Estimates, from a fitted model

Columns: ML-estimated band gap [eV]; ML-estimated melting point [kelvins]
Pb3As2S8: 1.9 906
NaFeSbS4: 1.3 844
K₁.₉₅Rb₀.₀₅PtBr₄: 1.9 770
La0.3Ce2.7MoO7: 1.9 2109
Pr₀.₂₅Nd₀.₇₅ScO₃: 5.5 2339
Cd₂As₂.₈₅P₀.₁₅Br: 1.6 912
Ba₂TbNbS₆ (R3̄, rhombohedral): 1.3 1801
K2Sn(GaTe3)2: 1.0 858
HfNb2PS13Tl: 1.6 1060
LiBi3O4F2: 3.3 1096
RbNi2S3: 0.9 1168
K₄Ta₂S₁₁: 2.5 964
Zn₀.₉₇Ga₀.₁P₀.₀₃S₀.₉: 2.9 1651
SnPbSe₃: 0.66 946
Be₉Mg₄Eu₂Sb₁₀: 0.38 1307
Na3SbTe3: 1.5 797